Task: estimate the ML-r²SCAN result for the (111) surface of Al2RuGa (space group Fm-3m).
Answer: surface energy γ 0.8 J/m2

Task: estimate the ML-r²SCAN result for Sr<sub>3</sub>TeS<sub>2</sub>O<sub>10</sub> (space group P6<sub>3</sub>/m).
Answer: isotopically pure average lattice thermal conductivity at 300 K (r2SCAN, BTE) 1.2 W/m·K

Task: estimate the ML-r²SCAN+rVV10 result for Sb (0001) on a Ru-ended RuSi (111) substrate (remark: this method failed a lab check).
Answer: work of separation 1.4 J/m2

Q: What does ML-r²SCAN+U give for a neutral missing oxygen atom in ScZrSbO<sub>6</sub> (space group P4<sub>2</sub>nm) (under oxygen-rich conditions)?
A: The defect formation enthalpy ΔH<sub>f</sub> is 4.2 eV.

Q: What does ML-GGA-PBEsol give for a (012)-oriented surface of CsYAu<sub>2</sub>OI<sub>4</sub> (space group Pmma)?
A: The ionization energy is 5.4 eV.

Task: estimate the ML-r²SCAN result for Be4SeS3 (space group Pmn21) (remark: without LO-TO splitting).
Answer: ω<sub>max</sub>(Γ) 650 cm⁻¹

Task: estimate the ML-r²SCAN result for Ga in the Cu matrix (T = 750 K).
Answer: intergranular segregation free energy -0.2 eV

Task: estimate the ML-r²SCAN+U result for AgCo(SO4)2 (space group P-1).
Answer: effective mass of a hole (m*<sub>h</sub>) 5 mₑ

Q: What does ML-r²SCAN+rVV10 give for a CuInTe<sub>2</sub> (001)/Sr<sub>3</sub>Ti<sub>2</sub>O<sub>7</sub> (001) junction (remark: this method failed a lab check)?
A: The work of separation is 0.3 J/m2.

Q: What does ML-r²SCAN+rVV10 give for a (100)-oriented surface of ThGe (space group Fm-3m)?
A: The surface energy γ is 1.1 J/m2.

Task: estimate the ML-r²SCAN result for LiAu<sub>3</sub>Ga<sub>3</sub> (space group R-3).
Answer: shear modulus 27 GPa

Task: estimate the ML-r²SCAN+rVV10 result for P63/mcm Hf5Si3(10-10) on Fm-3m LiH(100) (remark: this method failed a lab check).
Answer: work of separation 1.5 J/m2

Task: estimate the ML-r²SCAN+rVV10 with HSE06 band edges result for the ZrSiTe/single-layer ZrS<sub>3</sub> contact (remark: this method failed a lab check).
Answer: electron injection barrier 0.3 eV

Q: What does ML-r²SCAN give for MgZrGaAl (space group R-3c)?
A: The bulk elastic modulus is 88 GPa.

Task: estimate the ML-r²SCAN+rVV10 with HSE06 band edges result for Sr<sub>3</sub>Ti<sub>2</sub>O<sub>7</sub> (001) covered by KCl (100).
Answer: hole barrier from KCl into Sr<sub>3</sub>Ti<sub>2</sub>O<sub>7</sub> -2.3 eV

Q: What does ML-r²SCAN give for amorphous SiO<sub>2</sub>/HfO<sub>2</sub> with a mixed-oxide dipole layer (75% Ge, 25% Ac) (remark: a learned potential made the glass; this method failed a lab check; the HfO2 is largely crystalline)?
A: The shift in threshold voltage is -0.25 V.